A fitted model's guesses for known or invented materials (not first-principles results)

ML-r2SCAN+rVV10 and PBEsol run on rhombohedral GdKSe2 (space group R-3m) finished: ε(0) = 12
ML-r2SCAN meta-GGA run on orthorhombic C15H18N4O3 (space group Cmm2) finished: ε(0) = 3.8
ML-r2SCAN meta-GGA run on orthorhombic InCu2LaO5 (space group Pna21) finished: ε(0) = 16
ML-HSE06+D3 run on orthorhombic Sn4GaInK2 (space group P212121) finished: ε(0) = 22
ML-r2SCAN meta-GGA run on Ba6AcLa2Ta3O18 (space group Cc) finished: ε(0) = 34
ML-r2SCAN and HSE06 run on Ba2CuMoO6 (space group Fm-3m) finished: ε(0) = 33
ML-r2SCAN+U, with HSE06's ε∞ run on triclinic Cu6ZrHf2O9 (space group P-1) finished: ε(0) = 13
ML-r2SCAN meta-GGA run on triclinic Sc15Ac17O48 (space group P-1) finished: ε(0) = 35
ML-r2SCAN meta-GGA run on cubic CaSiO3 (space group Pm-3m) finished: ε(0) = 21
ML-r2SCAN+U and HSE06 run on trigonal CrBiTeO6 (space group P-31c) finished: ε(0) = 22
ML-r2SCAN meta-GGA run on CaInCrS4 (space group F-43m) finished: ε(0) = 11
ML-r2SCAN and r2SCAN+rVV10 run on triclinic Zn6Si3Mo3Se16O2 (space group P-1) finished: ε(0) = 10
ML-r2SCAN and r2SCAN+rVV10 run on KLiPuBr6 (space group P-31c) finished: ε(0) = 7
ML-r2SCAN+U and HSE06 run on rhombohedral Co2BeO4 (space group R-3) finished: ε(0) = 8
ML-r2SCAN meta-GGA run on SrZrSi3O9 (space group P-6c2) finished: ε(0) = 8
ML-HSEsol run on tetragonal SnCdK2S4 (space group I-4) finished: ε(0) = 9
ML-r2SCAN+U, with HSE06's ε∞ run on Ta2VO6 (space group P42/mnm) finished: ε(0) = 28
ML-HSEsol run on orthorhombic Fr3As2Cl9 (space group Pnma) finished: ε(0) = 13
ML-r2SCAN+rVV10 run on monoclinic Zn2Y2Na6CsCl17 (space group C2/m) finished: ε(0) = 7
ML-r2SCAN meta-GGA run on tetragonal Sn2PdRuNb2 (space group I-42d) finished: ε(0) = 35
ML-r2SCAN and r2SCAN+rVV10 run on orthorhombic Ga3InS4 (space group Cmce) finished: ε(0) = 9
ML-r2SCAN+U and HSE06 run on monoclinic Bi2MgBa3O9 (space group C2) finished: ε(0) = 21
ML-r2SCANh run on orthorhombic Ga6In4O15 (space group Ima2) finished: ε(0) = 14
ML-r2SCAN and r2SCAN+rVV10 run on tetragonal Al2TeS2 (space group I41md) finished: ε(0) = 7
ML-r2SCAN and r2SCAN+rVV10 run on orthorhombic Bi5V2Br3O11 (space group Cmm2) finished: ε(0) = 32
ML-r2SCAN and HSE06 run on hexagonal VAlEr3S7 (space group P63) finished: ε(0) = 14
ML-r2SCAN and r2SCAN+rVV10 run on orthorhombic Sr9Ba3Se4S8 (space group Pbam) finished: ε(0) = 11
ML-HSEsol run on rhombohedral AuAgC2 (space group R-3m) finished: ε(0) = 9
ML-r2SCAN meta-GGA run on SrZnMoF7 (space group P21/c) finished: ε(0) = 8
ML-r2SCAN+U and HSE06 run on Y2AlFeMoO7 (space group P1) finished: ε(0) = 17
ML-r2SCAN+rVV10 and PBEsol+U run on monoclinic In14Zn3Mn3GeSe29 (space group Cm) finished: ε(0) = 12
ML-r2SCAN+U and HSE06 run on cryolite-type GaNa3F6 finished: ε(0) = 7